formula; symmetry; functional; remark; highest optical phonon frequency at Γ [cm⁻¹]
orthorhombic O₆SSc₂; Ibam, no. 72; ML-r2SCAN; without LO-TO splitting; 1112
orthorhombic BeCu₃O₅Zn; Pmna, no. 53; ML-r²SCAN+U; without LO-TO splitting; 804